Machine-learning estimates for real and hypothetical materials (not simulated directly):

C8H14CaN4O8S2 (space group P-1) by ML-r²SCAN+rVV10 (remark: without LO-TO splitting) → highest zone-center phonon frequency 3655 cm⁻¹
Cs3YFe2O6 (space group P-3m1) by ML-DFT-r2SCAN (remark: without LO-TO splitting) → highest zone-center phonon frequency 734 cm⁻¹
Nd2O5PdZn (space group P4/mbm) by ML-DFT-r2SCAN (remark: without LO-TO splitting) → highest zone-center phonon frequency 662 cm⁻¹
Au3P6Rb3Ru2Sn2 (space group C2/m) by ML-r²SCAN+rVV10 (remark: without LO-TO splitting) → highest zone-center phonon frequency 416 cm⁻¹